{"formula": "orthorhombic PCl", "sg": "#63", "xc": "ML-r2SCAN+D4", "bulk modulus [GPa]": 13}
{"formula": "orthorhombic Zn2HfO4", "sg": "#31", "xc": "ML-r2SCAN meta-GGA", "electronic permittivity by r2SCAN": 4.1}
{"formula": "cubic ZrOS", "case": "Cl at the O position (Cl(O))", "xc": "ML-r2SCAN with HSE06 band edges", "remark": "further charges may be stable", "transition level above valence band (+1/0) [eV]": 3.4}
{"formula": "Li4Hf3Ni3Nb2O16", "sg": "Cm", "xc": "ML-r2SCAN+U", "predicted band gap [eV]": 2.8}